Predictions of a model fitted to DFT:

According to ML-hybrid DFT (HSE06), PbYNaCl6 in P-31c has a predicted Eg (with SOC) of 4.41 eV.
According to ML-r2SCAN+rVV10, the In14Ga2Te21S3 (1 1 0) surface in F-43m, cubic has a predicted E_gap at the surface of 0.43 eV.
According to ML-r2SCAN+U, ZnMnSn2O6 in R3, rhombohedral has a highest LO phonon frequency at Γ of 644 cm^-1.
According to ML-r2SCAN+rVV10, La3GaBr3 in Pm-3m, cubic has a reflectance (λ = 450 nm) of 29.1 %.
According to ML-DFT (r2SCAN), Ca2Mn4ZnSn3 in P-62m, hexagonal has a real permittivity ε′ at 633 nm of 3.3.
According to ML-DFT (r2SCAN), Mg3Bi10Os2Pd9Au6 in I4/mmm has a total density of states (TDOS) at EF of 0.413 per eV per atom.
At the ML-DFT (r2SCAN) level, Cr3Ir in R-3, rhombohedral shows a solar absorptance αs (opaque) of 40.2 %.
At the ML-DFT (r2SCAN) level, YCo2Ge2 in I4/mmm, tetragonal shows a F_vib(100 K) of 32.5 meV per atom.
At the ML-DFT (r2SCAN) level, Au3Mo in Cmcm, orthorhombic shows a total density of states (TDOS) at EF of 0.454 per eV per atom.
At the ML-r2SCAN+rVV10 level, an orthorhombic YGe3 (010)/orthorhombic Ni2Si (100) stack shows a d_min (film–substrate) of 2.32 Å.
According to ML-DFT (r2SCAN), La2Y6Mg in Pnnm, orthorhombic has a ρλ along the worst axis of 58 ×10⁻¹⁶ Ω m².
According to ML-r2SCAN+rVV10, C12H20CuAs12K2O18 in P-1, triclinic has an elastic constant C33 of 38 GPa.